Please note that all values here are machine-learned estimates of the indicated method's results, not actual calculations or measurements. Some random noise has been added.

We report the estimated HSE06 binding energy (drop in energy from two distant neutral defects to one neutral pair) for Ca at a site normally held by Si and the Cu_Si substitutional defect in adjacent positions in the SiGe lattice as 1.10 eV.
The entry for the Ag(111)/orthorhombic perovskite-type LaScO3(001) junction incorporating Mn at 0.45 monolayer coverage (remark: this method failed a lab check: a work of adhesion's change between two substrates) records the estimated r2SCAN+rVV10 work of separation after relaxation as 1.5 J/m².
For an interface between amorphous Lu0.8Ti0.2O1.6 and Si(001) containing interstitial Ta (remark: an idealized interface; a learned potential made the glass), estimated r2SCAN gives the interface segregation energy as about 0.25 eV.
For the interfacial work of separation for CoSi2(111) (fluorite structure) coated with Sb(0001), with Cl at an areal density of 9.1 nm^-2 at the boundary (remark: this method has passed no lab check, and failed one on pairs that react), the estimated r2SCAN+rVV10 value is 0.68 J/m2.
System: an interface between amorphous Y2O3 and Si(001) containing one Cl atom in an interstitial position (remark: an idealized interface; a learned potential made the glass); functional: estimated r2SCAN; segregation energy (energy change on moving the dopant from inside the semiconductor to its most stable interface site): -5.23 eV.
Here the defect-defect binding energy for a pair of adjacent defects in SiGe comprising F substituting for Si and Fe substituting for Ge (remark: all defects neutral) is given by estimated HSE06 as about 1.92 eV.
Note on Al occupying one Si site sitting between the ZrSi2 film and the SiGe(110) surface (remark: an idealized interface): interfacial segregation energy with estimated r2SCAN is -1.00 eV.
The value we adopt for the estimated HSE06 vacancy-dopant cluster binding energy (amount by which the neutral cluster lies below all its isolated neutral parts) of the dopant-decorated vacancy SnZnV in Si is about 2.92 eV.
For a defect pair in monoclinic ZrO2 with P on the Zr sublattice next to substitutional N on the O site, the estimated HSE06 binding energy (drop in energy from two distant neutral defects to one neutral pair) is 3.6 eV.
Density functional theory with estimated HSE06 puts the total complex binding energy (summed formation energies of the neutral constituents minus that of the neutral cluster) for a monovacancy with two Se and two As substituted in its first shell in Ge at 7.4 eV.
In this work, the work of adhesion (energy per area to part the interface into relaxed surfaces, leaving the impurity where the energy is lower) for Re(0001) on ζ-Fe2N-type Mo2C(111) with Mg at an areal density of 8.2 nm^-2 where the two meet (remark: not checked against measurements) at the estimated r2SCAN level is 2.6 J/m².
Estimated relaxed adhesion energy (work per area to split the interface, minimized over which surface keeps the impurity) for HfO2(001) (tetragonal zirconia structure) covered first with C at 2.6 atoms per nm² and then with Ru(0001) (remark: this method failed a lab check: a work of adhesion's change between two substrates) (estimated r2SCAN+rVV10): 1.5 J/m2.
For Si (Fd-3m) with Hf substituting for Si sitting right next to a substitutional Re atom, the binding energy (cost of moving the two defects far apart, all species neutral) at the estimated HSE06 level of theory is 2.18 eV.
Q: What is the estimated HSE06 total association energy (energy released when the vacancy and all dopants come together, all species neutral) for a vacant site bordered by three B and one Mg in substitutional positions in germanium? A: 0.7 eV.
The estimated r2SCAN functional places the segregation energy per atom (most stable interface position minus a position inside the semiconductor) for the W_i defect at the interface that Si(001) forms with Tl (hcp) (remark: an idealized interface) at -0.84 eV.
The association energy (energy released on pairing, with all species neutral) for Bi on the Ge sublattice immediately neighbouring a single B atom replacing Ge in Ge (Fd-3m), according to estimated HSE06, is 0.86 eV.
In this work, the best-site segregation energy (interface minus semiconductor interior) for an interface between Cr and Ge(001) containing the Mo interstitial (remark: an idealized interface) at the estimated r2SCAN level is -4.2 eV.
